All values below are estimates from a machine-learned model of what the named method would give, not calculations or measurements. Some random noise has been added.

For an interstitial Cu atom held at a complex of one vacancy and three S on adjoining lattice sites in Ge (germanium) (remark: all defects neutral), the binding energy of the added interstitial at the ML-predicted HSE level of theory is 2.39 eV.
Entry for bromine on a lattice site neighboring phosphorus on a lattice site in α-germanium: ML-predicted HSE complex binding energy (energy released on pairing) for neutral pair from neutral constituents = 1.6 eV.
Here the incremental interstitial binding energy for Zn at an interstitial site bound to the vacancy-dopant cluster C3V in Si (silicon) (remark: all defects neutral) is given by ML-predicted HSE as 5.2 eV.
Density functional theory with ML-predicted HSE puts the binding energy of the complex (positive = bound) for neutral pair from neutral constituents for a vacancy of Ge next to Nb on Ge's site in zinc-blende SiGe (F-43m, an ordered alloy) at 3.1 eV.
Note on a P substitutional next to a vanadium substitutional in Ge: association energy (> 0 is attractive) for neutral defects with ML-predicted HSE is about 1.28 eV.
Evaluating the binding energy (positive if they attract) (between neutral defects) for the Mn_i-W_i associate in Ge with ML-predicted HSE gives 1.9 eV.
In the case of the Co_i defect added to a vacancy decorated with three Mg on adjacent substitutional sites in diamond cubic Si (Fd-3m) (remark: all defects neutral), the binding energy of the added interstitial from ML-predicted HSE is about 2.5 eV.
The table lists the ML-predicted HSE total cluster binding energy for a vacant site bordered by two Zn and two Be in substitutional positions in Si (elemental silicon) (remark: all defects neutral) as about 6.1 eV.
For a system consisting of the vacancy-dopant cluster CZn3V in diamond-cubic Ge (Fd-3m), the ML-predicted HSE total complex binding energy (summed formation energies of the neutral constituents minus that of the neutral cluster) is 3.0 eV.
For the binding energy (positive if they attract) (between neutral defects) for Co on Ge's site next to O on Si's site in zinc-blende SiGe (F-43m, an ordered alloy), the ML-predicted HSE value is 1.92 eV.
As for a complex of one vacancy and three Se and one Si on adjoining lattice sites in diamond-cubic Ge (No. 227), the vacancy-dopant cluster binding energy (amount by which the neutral cluster lies below all its isolated neutral parts) with ML-predicted HSE comes out at about 6.19 eV.
For the binding energy E_b (> 0 is attractive) for neutral defects of a pair made of a substitutional copper atom and a substitutional selenium atom in diamond-cubic Ge, ML-predicted HSE yields about 1.9 eV.
The ML-predicted HSE data give the capture energy (drop in energy on adding one neutral interstitial to the neutral cluster) for an extra Co atom between lattice sites added to the CV complex in diamond-cubic germanium (Fd-3m) as 4.0 eV.
In this work, the binding energy (positive if they attract) (between neutral defects) for a Hf dopant on a Si site neighboring a Re dopant on a Si site (Hf_{Si}–Re_{Si}) in zinc-blende SiGe (ordered alloy phase) at the ML-predicted HSE level is 0.6 eV.
At the ML-predicted HSE level, the interstitial trapping energy (energy before capture minus energy after, neutral charge states throughout) for a single Ta interstitial added to a vacancy decorated with three Sn on adjacent substitutional sites in diamond cubic Si (Fd-3m) is 2.1 eV.
